Formula  Functional  Remark  Static dielectric constant ε0
a-Bi25.6Si12O62.4  ML-DFT-r2SCAN  a learned potential made the glass  19
a-Hf13.9Al13.9Zr7.8O64.3  ML-DFT-r2SCAN  a learned potential made the glass  16
a-Zr23.3Lu6.7Al5.3O64.7  ML-DFT-r2SCAN  a learned potential made the glass  20
amorphous Na83Nb17 oxide  ML-DFT-r2SCAN  a learned potential made the glass  10
a-AlN (atomic ratio Al:N = 94:6, density 2.368 g/cm³)  ML-DFT-r2SCAN  a learned potential made the glass  16
a-Sn25.1In4.1Si3.1Ga2.1O65.6  ML-DFT-r2SCAN  a learned potential made the glass  14
amorphous Si32Sb16S52  ML-DFT-r2SCAN  a learned potential made the glass  8
a-La19Si17.5O63.5  ML-DFT-r2SCAN  a learned potential made the glass  15
a-Zr21.7Ca11.8Bi4.6O62  ML-DFT-r2SCAN  a learned potential made the glass  21
a-Sn20.4Sr12.7In2.7Ga2.7O61.5  ML-DFT-r2SCAN  a learned potential made the glass  14
a-K18.5Si16.7B8.8O55.9  ML-DFT-r2SCAN  a learned potential made the glass  5.8
a-GeAsSbSe (atomic ratio Ge:As:Sb:Se = 4:23:54:19)  ML-DFT-r2SCAN  a learned potential made the glass  34
a-SiN:H (62 at.% Si, 20 at.% N and 18 at.% H, density 2.464 g/cm³)  ML-DFT-r2SCAN  a learned potential made the glass  13
a-Sn22.8Zn10.1Ga4.5O62.5  ML-DFT-r2SCAN  a learned potential made the glass  14
amorphous In35W34Ta25Fe6 oxide  ML-DFT-r2SCAN  a learned potential made the glass  14
a-Si23.6Nb7.3K2.3O66.7  ML-DFT-r2SCAN  a learned potential made the glass  6.1
amorphous Ga53Sn25S22 oxide  ML-DFT-r2SCAN  a learned potential made the glass  10
a-Al12.7Ti12.7In12O62.5  ML-DFT-r2SCAN  a learned potential made the glass  17
amorphous Si78B13Nb9 oxide  ML-DFT-r2SCAN  a learned potential made the glass  4.2
a-Si23.5Zn9.7La4.1O62.8  ML-DFT-r2SCAN  a learned potential made the glass  8
amorphous Al73Sb14Si13 oxide  ML-DFT-r2SCAN  a learned potential made the glass  9
amorphous Si35La29Mg28B8 oxynitride with 23% N  ML-DFT-r2SCAN  a learned potential made the glass  14
amorphous Ge45Sb16Te30Se9  ML-DFT-r2SCAN  a learned potential made the glass  31
a-Zn42.7In5.8O51.5  ML-DFT-r2SCAN  a learned potential made the glass  13